Calculated results with some random noise added

Task: estimate the approximate r2SCAN result for interstitial Sn atoms, q = 0 in α-quartz SiO2 (remark: r2SCAN's barrier changed by +0.57 eV from the smaller supercell to the larger, so it may not be converged in the cell's size; The lowest form's or the saddle's largest moves, in the smaller cell and then in HSE06, add up to over 0.8 Å, so HSE06's value is less sure).
Answer: kinetic barrier to long-range diffusion (along [0 0 1]) 0.6 eV

Q: What does approximate HSE06 give for one Li atom in an interstitial position and Y substituting for Hf on neighbouring sites in baddeleyite-type HfO2?
A: The binding energy, neutral complex from neutral partners is 5.74 eV.

Q: What does approximate r2SCAN give for interstitially diffusing Hf with charge +2 in zinc-blende InP?
A: The hopping barrier for long-range diffusion (in all three dimensions) is 1.48 eV.

Task: estimate the approximate r2SCAN result for interstitial germanium diffusion in ZnSe (F-43m) (zinc-blende, charge 0).
Answer: hopping barrier for long-range diffusion (in all three dimensions) 0.4 eV

Q: What does approximate r2SCAN give for Zr interstitial in charge state +4 in rhombohedral YOF (remark: In r2SCAN the search met a form with two or more host atoms on other elements' sites, 3.4 eV under the path's top; The lowest form's or the saddle's largest moves, in the smaller cell and then in HSE06, add up to over 0.8 Å, so HSE06's value is less sure)?
A: The rate-limiting migration barrier (within the (0 0 1) plane) is 3.89 eV.

Q: What does approximate HSE06 give for Al on Si's site next to interstitial Cr in silicon?
A: The charge-neutral pair binding energy is 2.13 eV.

Task: estimate the approximate HSE06 result for the nearest-neighbour configuration of La occupying one Zr site and Mg substituting for Zr in monoclinic ZrO2 (P21/c) (remark: the host may rearrange around La_Zr–Mg_Zr(+1); a lower state of La_Zr–Mg_Zr(+1) may be missing; the host may rearrange around La_Zr–Mg_Zr(0)).
Answer: ε(+1/0) above the valence band maximum 1.13 eV

Q: What does approximate HSE06 give for a vacancy of Al next to a vacancy of O in α-Al2O3 (remark: the host may rearrange around v_Al–v_O(+2); v_Al can rearrange into a lower defect)?
A: The energy released by the reaction v_Al(0) + v_O(+2) → v_Al–v_O(+2) is 2.2 eV.